We used a machine-learned model to estimate what the named method would give for every value below; these are not calculations or measurements. Some random noise has been added.

In the case of gallium on a host lattice site at the SiGe(001) face beneath a layer of Ni$_3$Si (Cu3Au type) (remark: an idealized interface), the solute segregation energy (energy with the dopant at its preferred interface site less that with it in the semiconductor) from surrogate DFT (r2SCAN) is about -0.3 eV.
Going by surrogate hybrid DFT (HSE06), the interstitial trapping energy for diamond cubic Si (Fd-3m) containing cobalt at an interstitial site attached to a vacancy whose nearest neighbours include three C (remark: all defects neutral) should be about 2.3 eV.
Next is the Pd(001)-on-bixbyite-structured In$_2$O$_3$(110) interface carrying a sheet density of 1.1e15 sulfur atoms per cm² (remark: this method failed a lab check: a work of adhesion's change between two substrates), where surrogate r²SCAN+rVV10 puts the work of separation (relaxed separated slabs minus the joined interface, per unit area, with the impurity on its preferred side) at 0.7 J/m².
The short answer is that the surrogate hybrid DFT (HSE06) total binding energy (energy released on assembling the neutral cluster from isolated neutral defects) for the BiTe3V cluster in α-Ge is 8.60 eV.
The short answer is that the surrogate hybrid DFT (HSE06) Eb (isolated defects minus complex) for neutral defects for H on P's site next to interstitial Al in zinc-blende GaP (F-43m) is 3.67 eV.
Note on a dopant-vacancy complex of composition CV in Si (silicon) after capturing a single molybdenum interstitial (remark: all defects neutral): incremental interstitial binding energy with surrogate hybrid DFT (HSE06) is about 3.7 eV.
As for W(110) on α-cristobalite-structured SiO$_2$(101) with 9.8e14 chlorine atoms per square centimetre where the two meet (remark: not checked against measurements), the interfacial work of separation (both surfaces relaxed, impurity retained by the one that binds it more strongly) with surrogate DFT (r2SCAN) comes out at 0.0 J/m².
Surrogate DFT (r2SCAN) dopant segregation energy (best interface site relative to the semiconductor interior, negative if the interface is preferred) for one copper atom in an interstitial position at the interface that Si(110) forms with HfOs (remark: an idealized interface): -1.9 eV.
With exchange and correlation described by surrogate hybrid DFT (HSE06), the pair binding energy for neutral pair from neutral constituents (isolated defects minus complex) for interstitial B next to interstitial Ti in zinc-blende ZnS (F-43m) is about 3.0 eV.
According to surrogate hybrid DFT (HSE06), the pair binding energy for neutral pair from neutral constituents (energy cost of separating the pair) for a vacancy of As next to interstitial Ta in zinc-blende GaAs (F-43m) equals 2.45 eV.
With surrogate DFT (r2SCAN), the bulk-to-interface transfer energy (dopant energy at the best interface site minus that in the semiconductor) for phosphorus occupying one Si site in the interfacial region of W/Si(110) (remark: an idealized interface) is -1.08 eV.
The interface segregation energy obtained with surrogate DFT (r2SCAN) for interstitial fluorine at the interface that Si(001) forms with Ge$_{0.3}$Si$_{0.7}$O$_2$ (remark: an idealized interface; a learned potential made the glass) is -3.5 eV.
Surrogate DFT (r2SCAN) predicts the work of adhesion (energy per area to part the interface into relaxed surfaces, leaving the impurity where the energy is lower) for the Ir(001)/Na$_2$O(111) junction incorporating 10.6 atoms of fluorine per square nanometre (remark: not checked against measurements) to be about 1.33 J/m².
Surrogate hybrid DFT (HSE06) pairing energy (neutral defects, positive if bound) for a pair made of a H interstitial defect and a missing Sc atom in cubic scandium sesquioxide: about 5.2 eV.
Within the surrogate hybrid DFT (HSE06) approximation, the interstitial detachment energy (cost of moving the added interstitial far from the cluster, all species neutral) for an extra hafnium atom between lattice sites held at the CV cluster in diamond-cubic Ge (Fd-3m) takes the value about 4.5 eV.
Based on surrogate hybrid DFT (HSE06), the pairing energy for neutral defects (positive means attraction) for a defect pair of zinc-site antimony and selenium-site antimony in zinc monoselenide is estimated at 2.9 eV.
